Properties predicted by machine learning for known or invented materials (not calculations):

With ML-r2SCAN+rVV10 with HSE06 band edges, we obtain for the P-62m Pd2Si(0001)/P4_2/mnm MgSb2O6(101) interface (remark: this method failed a lab check) an Ec − EF at the interface of 0.16 eV. With ML-r2SCAN+rVV10, we obtain for germanium-arsenic-antimony-selenium glass (55 at.% Ge, 11 at.% As, 4 at.% Sb and 30 at.% Se) (remark: a learned potential made the glass) a density ρ of 4.99 g/cm3. Calculations on Ge0.59375Si0.40625/Ge0.53125Si0.46875, coherently strained to (001)-oriented Si0.5Ge0.5 with ML-HSE06 + SOC (remark: this method failed a lab check) yield an Ec(Si0.46875Ge0.53125) - Ec(Si0.40625Ge0.59375) of -0.04 eV. With ML-r2SCAN+U, we obtain for a tetragonal Fe2CuO4(1 0 0) slab (P4/ncc) an ionization potential of 5.96 eV.